Within ML-r2SCAN, AuV₂S₄ (gold vanadium sulfide) [Imm2] is found to have an isochoric specific heat at 298 K of 0.348 J/(g K).
Within ML-HSE06, TlIn₃P₄ (thallium indium phosphide) [P4̄3m] is found to have an electronic polarisability of 37.5 Å³ per formula unit.
Within ML-HSE06, BaBi₂Ta₂S₉ (barium bismuth tantalum sulfide) [I4/mmm] is found to have an electronic polarisability of 63.7 Å³ per formula unit.
Mn₂Al₃GaCu₂O₁₂ [P2₁3] (temp. 300 K) was studied in ML-r2SCAN+U, where its lattice thermal diffusivity equals 3.26 mm²/s.
Ca2Ti5MnAl11Ir3 [P1] was studied in ML-r2SCAN, where its Poisson ratio equals 0.246.
Within ML-r2SCAN, Mg₂CuSO₆ [I4/m] is found to have a vibrational free energy (200 K) of 77.4 meV/atom.
CaLaSc₁₆Si₁₈ (calcium lanthanum scandium silicide) [P6̄m2] was studied in ML-r2SCAN, where its resistivity times mean free path equals 28.9 ×10⁻¹⁶ Ω m².
Within ML-r2SCAN+rVV10, the Tl(0001)–andalusite-structured Al₂SiO₅(001) interface (remark: this method failed a lab check) is found to have a contact angle of 78 degrees.